# Properties predicted by machine learning for real and hypothetical materials (not simulated directly)

[ML-r2SCAN+rVV10] monolayer molybdenum diselenide/lead(110): work of adhesion W_adh for rigid separation = 0.4 J/m²